# Values estimated by a neural network (not calculations)

ML-r²SCAN+rVV10 predicts that TlLaP2Se6 [P21/c] has an elastic stiffness constant C66 of 12.1 GPa.
ML-r²SCAN predicts that FeRh3Al4 [P4/mmm] has an interconnect figure of merit ρλ of 22.6 ×10⁻¹⁶ Ω m².
ML-r²SCAN gives zirconium tantalum carbide (Zr5TaC3) [P6/mmm, No. 191] a lightness (L*) of 72.8.
ML-r²SCAN gives Y3SbO7 [P-1, No. 2] a predicted dE_g^dir/d ln V of -5.34 eV.